Estimated by a model fitted to DFT

crystal	functional	remark	result
Mo(110)/CuInS2(110) interface	surrogate r2SCAN+rVV10	this method failed a lab check: work of separation	work of separation per unit area 2.6 J/m²
DyH2(111)/YI3(0001) interface	surrogate r2SCAN+rVV10	this method failed a lab check: work of separation	work of separation per unit area 0.31 J/m²
TiAlN2(110) [rock salt (100)]/hexagonal CuAlO2(10-10) interface	surrogate r2SCAN+rVV10	this method failed a lab check: work of separation	work of separation per unit area 1.57 J/m²
Ba2In2O5(100)/CoO(100) interface	surrogate r2SCAN+rVV10	-	work of separation per unit area 1.22 J/m²
FePt(001)/Zr3AlN(010) interface	surrogate r2SCAN+rVV10	-	work of separation per unit area 4.62 J/m²
Pd(110)/ZrSe3(101) interface	surrogate r2SCAN+rVV10	this method failed a lab check: work of separation	work of separation per unit area 2.16 J/m²
Ti(10-10)/BaSb2O6(11-20) interface	surrogate r2SCAN+rVV10	this method failed a lab check: work of separation	work of separation per unit area 5.03 J/m²
Fe(110) on top of Sr-terminated SrZrO3(010) (orthorhombic perovskite type)	surrogate r2SCAN+rVV10	this method failed a lab check: a work of adhesion's change between two substrates	interface separation energy 1.4 J/m²
Pt(110)/La2O2S(01-11) interface	surrogate r2SCAN+rVV10	this method failed a lab check: work of separation	work of separation per unit area 1.87 J/m²
P63/mmc Ti3SiC2(0001) on Pm-3m FeCo(110)	surrogate r2SCAN+rVV10	-	work of separation per unit area 4.82 J/m²
MoSi2(001)/SrTe(100) interface	surrogate r2SCAN+rVV10	this method failed a lab check: work of separation	work of separation per unit area 0.72 J/m²
Ru(0001)/Li2Se(111) interface	surrogate r2SCAN+rVV10	this method failed a lab check: work of separation	work of separation per unit area 1.05 J/m²
Fe(110)/AlP(100) interface	surrogate r2SCAN+rVV10	this method failed a lab check: work of separation	work of separation per unit area 2.46 J/m²
TiN(100)/ScPd3(100) interface	surrogate r2SCAN+rVV10	-	work of separation per unit area 2.17 J/m²
Fm-3m Rb2Te(110) on I-42d CuInSe2(110)	surrogate r2SCAN+rVV10	-	work of separation per unit area 0.59 J/m²
Sc3InN(110)/La3TaO7(001) interface	surrogate r2SCAN+rVV10	this method failed a lab check: work of separation	work of separation per unit area 1.87 J/m²
YGe(010)/Ti(10-11) interface	surrogate r2SCAN+rVV10	-	work of separation per unit area 3.05 J/m²
LaPt2(110)/TaC(100) interface	surrogate r2SCAN+rVV10	-	work of separation per unit area 2.46 J/m²
Ca(001) on top of Ru-terminated RuSi(111) (caesium chloride type)	surrogate r2SCAN+rVV10	this method has passed no lab check, and failed one on pairs that react	interface separation energy 2.76 J/m²
I-42d CdSnP2(101) on F-43m CdS(110)	surrogate r2SCAN+rVV10	-	work of separation per unit area 0.79 J/m²
CdCN2(01-12)/Bi2SiO5(100) interface	surrogate r2SCAN+rVV10	-	work of separation per unit area 0.88 J/m²
Ti(10-10)/TaAs(103) interface	surrogate r2SCAN+rVV10	-	work of separation per unit area 3.66 J/m²
RuAl(111)/SrF2(111) interface	surrogate r2SCAN+rVV10	this method failed a lab check: work of separation	work of separation per unit area 1.07 J/m²
P-62m Pd2Si(10-10) on Fm-3m Rh(110)	surrogate r2SCAN+rVV10	-	work of separation per unit area 4.12 J/m²
TmAu(110)/triclinic HfZrO4(001) [baddeleyite (001)] interface	surrogate r2SCAN+rVV10	this method failed a lab check: work of separation	work of separation per unit area 2.01 J/m²
RuAl(110) on top of Nb2O5(111) (B-type pentoxide type)	surrogate r2SCAN+rVV10	this method failed a lab check: a work of adhesion's change between two substrates	interface separation energy 1.45 J/m²
I4/mmm TiAl3(001) on R-3 BaSnF6(10-10)	surrogate r2SCAN+rVV10	this method failed a lab check: work of separation	work of separation per unit area 1.19 J/m²
P63/mmc Zr(10-10) on P4/mmm TaRu(101)	surrogate r2SCAN+rVV10	-	work of separation per unit area 4.14 J/m²
V(110) on top of Sn-terminated SrSnO3(010) (orthorhombic perovskite type)	surrogate r2SCAN+rVV10	this method failed a lab check: a work of adhesion's change between two substrates	interface separation energy 4.65 J/m²
Pd3S(001)/ZrS3(001) interface	surrogate r2SCAN+rVV10	this method failed a lab check: work of separation	work of separation per unit area 1.46 J/m²
Pt3Si(10-1)/Zr3Te(110) interface	surrogate r2SCAN+rVV10	-	work of separation per unit area 5.23 J/m²
Bi2GeTe4(0001)/B(10-11) interface	surrogate r2SCAN+rVV10	-	work of separation per unit area 1.63 J/m²